Estimates, from a fitted model

# ML-estimated bandgap [eV]
Ag<sub>2</sub>Bi<sub>2</sub>Se<sub>3</sub>Cl<sub>2</sub> (P-1): 1.09
In<sub>0.65</sub>Ga<sub>1.35</sub>O<sub>3</sub> (indium gallium oxide): 3.90
Nb<sub>4</sub>GaO<sub>8</sub> (niobium gallium oxide): 0.40
ScPdSb<sub>0.75</sub>As<sub>0.25</sub>: 0.24
ZnSbO<sub>2</sub>I: 3.12
CaO<sub>2</sub> (calcium oxide): 5.22
Ca<sub>1.88</sub>Mo<sub>15</sub>S<sub>0.8</sub>O<sub>31.2</sub>: 1.03
RbPrSiSe4: 2.70
Ba<sub>3</sub>Y(VO<sub>4</sub>)<sub>3</sub>: 3.30
Si<sub>2</sub>Hg<sub>6</sub>S<sub>7</sub>: 2.20
Sn<sub>2</sub>TeSe: 0.42
I0.8F0.2: 1.36
SrSc<sub>4</sub>BeSiTe<sub>10</sub>: 0.73
TbCrS<sub>3</sub> (terbium chromium sulfide): 1.17
Zn<sub>2</sub>Mn<sub>0.05</sub>Co<sub>1.95</sub>PbO<sub>6</sub>: 1.53
Mn<sub>0.3</sub>Sr<sub>0.7</sub>O (manganese strontium oxide): 2.85